Surrogate-model predictions

Task: estimate the surrogate r²SCAN+rVV10 result for HfRu(111) grown on Ba₃SnO(111).
Answer: work of interfacial separation 2.38 J/m2

Task: estimate the surrogate r²SCAN+rVV10 result for Cr₃C(011) grown on HoMg(100).
Answer: work of interfacial separation 3.62 J/m2

Q: What does surrogate r²SCAN+rVV10 give for Pa-3 RuTe2(100) on Pm-3m Na3OCl(100)?
A: The work of interfacial separation is 0.77 J/m2.

Task: estimate the surrogate r²SCAN+rVV10 result for Fe₃Al(111) grown on hexagonal YSi₂(11-20).
Answer: work of interfacial separation 3.45 J/m2

Task: estimate the surrogate r²SCAN+rVV10 result for Fd-3m YPt2(111) on P6/mmm ZrB2(10-11).
Answer: work of interfacial separation 3.49 J/m2

Q: What does surrogate r²SCAN+rVV10 give for Mg(0001) grown on Li₂O(111) (remark: this method failed a lab check: work of separation)?
A: The work of interfacial separation is 0.46 J/m2.

Task: estimate the surrogate r²SCAN+rVV10 result for Fm-3m CoSi2(110) on Fm-3m Au(111).
Answer: work of interfacial separation 2.63 J/m2

Task: estimate the surrogate r²SCAN+rVV10 result for LaSeF(0001) grown on Ge₂Sb₂Te₅(0001).
Answer: work of interfacial separation 0.3 J/m2

Q: What does surrogate r²SCAN+rVV10 give for ZrSi₂(010) grown on Sr₂In₂O₅(100) (remark: this method failed a lab check: work of separation)?
A: The work of interfacial separation is 3.38 J/m2.

Q: What does surrogate r²SCAN+rVV10 give for P6/mmm MgB2(10-11) on Fm-3m CrN(100) (remark: this method failed a lab check: work of separation)?
A: The work of interfacial separation is 1.88 J/m2.

Task: estimate the surrogate r²SCAN+rVV10 result for NbRu(110) grown on InN(10-10) (remark: this method failed a lab check: work of separation).
Answer: work of interfacial separation 3.48 J/m2

Q: What does surrogate r²SCAN+rVV10 give for Sc₅Ge₃(10-11) grown on NiMnSb(110)?
A: The work of interfacial separation is 2.21 J/m2.